Estimated by a model fitted to DFT

Formula  Case  Functional  Remark  Result
monoclinic HfO2  complex of arsenic substituting for oxygen and a chromium interstitial  estimated HSE06  shallow levels aren't counted  transition level above valence band (-1/-2) 5.21 eV
4H-SiC  Be on C's site next to interstitial Cu  surrogate HSE06  shallow levels aren't counted  +1/0 thermodynamic level (from VBM) 0.5 eV